# Properties predicted by machine learning for real and hypothetical materials

ML-DFT (r2SCAN) gives tetragonal FeCo2Cd [P42/mcm, no. 132] an ωp of 5.82 eV.
ML-DFT (r2SCAN) predicts that tetragonal CaRh4Pt3 [I4mm, no. 107] has an ωp of 4.39 eV.
ML-DFT (r2SCAN) predicts that tetragonal TiVNb2 [P4/mmm, no. 123] has an ωp of 4.87 eV.
ML-DFT (r2SCAN) predicts that Sr4ZnFe2Pt10Rh4 [Fmmm] has an ωp of 2.82 eV.
ML-DFT (r2SCAN) gives orthorhombic Ti2Sb [Pnma, no. 62] an ωp of 2.08 eV.
ML-r²SCAN+rVV10 predicts that cubic Sc3Pt5Bi4 [P-43m, no. 215] has an ωp of 2.64 eV.
ML-DFT (r2SCAN) predicts that hexagonal ZrCoSi [P-62m, no. 189] has an ωp of 1.92 eV.
ML-DFT (r2SCAN) gives monoclinic Ca2Pt2In [C2/m, no. 12] an ωp of 3.42 eV.
ML-DFT (r2SCAN) gives rhombohedral Y2Ag7 [R-3m, no. 166] an ωp of 4.01 eV.
ML-DFT (r2SCAN) gives tetragonal MgZrRuPd [P4mm, no. 99] an ωp of 3.08 eV.
ML-DFT (r2SCAN) gives orthorhombic La2Fe9Al [Cmmm, no. 65] an ωp of 2.94 eV.
ML-DFT (r2SCAN) predicts that orthorhombic BaPt5Ge2 [Pnma, no. 62] has an ωp of 2.74 eV.